Estimates from a network trained on simulations for possibly hypothetical materials (not simulated directly).

- Cu2InSnS2 (space group Cc): ML-HSE06 hybrid DFT estimated energy band gap 0.00 eV
- trigonal SrZn2As2 (space group P-3m1, No. 164), As interstitial (As_i): ML-HSE06 hybrid DFT (remark: further charges may be stable) (0/+) defect level above the top of the valence band 0.31 eV
- SbFe2In (space group Fm-3m): ML-r2SCAN meta-GGA estimated energy band gap 0.00 eV
- GeAsSe glass (atomic ratio Ge:As:Se = 23:48:29): ML-r2SCAN+D3 (remark: a learned potential made the glass) energy of formation (E_form) 0.00 eV per atom